Estimates from a network trained on simulations for real and hypothetical materials.

compound; space group; system; theory; remark; result
SrCoRhO6; P1; -; ML-r2SCAN+U; -; bulk over shear modulus 2.39
Ga2IrSr8; #12; -; ML-DFT (r2SCAN); -; sunlight absorbed by an opaque piece 47.8 %
Yb2SnIrPt8Rh2; P21/m; -; ML-DFT (r2SCAN); -; log moment slope with log volume 2.54
Ga4AlP5; R3m; Si on Ga's site, in the growth that favours it most; ML-r2SCAN+rVV10 with HSE06 band edges; further charges may be stable; formation energy with Fermi level at valence band top (charge 0) 1.17 eV
CuCaSb2O7; #2; -; ML-DFT (r2SCAN); -; magnetic moment 0.000 μB per atom
Zn2MgSb2; #164; -; ML-DFT (r2SCAN); -; volume 23.3 Å³ per atom
PtMgO3; #148; -; ML-r2SCAN+U and HSE06; -; strongest infrared line 554 cm-1
InAg2SrSe4; #121; -; ML-r2SCAN+rVV10; -; rms Fermi velocity 4.52 ×10⁵ m/s
AuSe; #87; -; ML-r2SCAN+rVV10; -; cohesive energy with spin-orbit coupling 3.24 eV/atom
SiO2 (001) (P41212) covered by trigonal Cs2PtC2 (11-20); -; -; ML-r2SCAN+rVV10 with HSE06 band edges; -; conduction offset (film less substrate) -1.39 eV
C4F8N2O3; #4; -; ML-r2SCAN+rVV10; -; gap slope with pressure -10 meV/GPa
film of V (110) on VB (111); -; -; ML-r2SCAN+rVV10; this method failed a lab check; work of adhesion (at most twice the metal's surface energy) 5.7 J/m²
La4Yb2SiNi2; #115; -; ML-DFT (r2SCAN); -; plasmonic quality −ε1/ε2 at 633 nm 0.13
Pd8SiSb2; #15; -; ML-DFT (r2SCAN); -; states at Fermi level 0.336 per eV per atom
AlAuY; #129; -; ML-DFT (r2SCAN); -; longitudinal sound speed 4.24 km/s
In2Zn2ScLa; #164; -; ML-DFT (r2SCAN); -; density 6.58 g/cm³
AcScB6H24; #1; -; ML-DFT (r2SCAN); -; estimated least direct gap 4.95 eV
Zn3V2Si3O14; #5; -; ML-HSEsol; -; estimated least direct gap 4.47 eV
monoclinic ZrS3 (001) deposited on hexagonal MoTe2 (0001); -; -; ML-r2SCAN+rVV10; -; interface dipole 0.08 eV
SnSrSe3; #62; temperature: 300 K; ML-r2SCAN+rVV10; -; lattice thermal conductivity 1.69 W/(m K)
O-terminated diamond (110)–NiGe interface; -; -; ML-r2SCAN with HSE06 band edges; this method failed a lab check; hole barrier 1.75 eV
cubic CoAl (100) deposited on tetragonal K2PdCl4 (001); -; -; ML-r2SCAN+rVV10; -; interface dipole 1.79 eV
Hf3O2N; #164; -; ML-DFT (r2SCAN); -; reflectance (650 nm) 74.4 %
Ir3Ga16InY2Ca2; #164; -; ML-DFT (r2SCAN); -; rms Fermi velocity 5.54 ×10⁵ m/s
ZnLa2Sr2Se6; #8; -; ML-r2SCAN+rVV10 and r2SCAN; -; largest longitudinal e 0.50 C/m²
ScCd6Au4; P63/mmc; -; ML-DFT (r2SCAN); -; Debye temperature 178 K
V4Zn9CdO20; Pbcm; Cr on Zn's site, in the growth that favours it most; ML-r2SCAN with HSE06 band edges; further charges may be stable; formation energy with Fermi level at valence band top (charge +1) -2.00 eV
NbCoRa2O6; #139; -; ML-r2SCAN+U; -; distance to the next conduction band of its spin 0.03 eV
LuLiSe2O8; #43; -; ML-r2SCAN shifted to the HSE06 gap; -; estimated onset above band gap 0.478 eV
SOF2; #4; -; ML-r2SCAN+rVV10; -; estimated least direct gap with spin-orbit coupling 5.53 eV
Fr3OAt; #194; -; ML-r2SCAN+rVV10; -; electron mass (along c) 0.280 m_e
AlNi2Hf2; #136; -; ML-DFT (r2SCAN); -; interband ε2 (0.75 eV) 51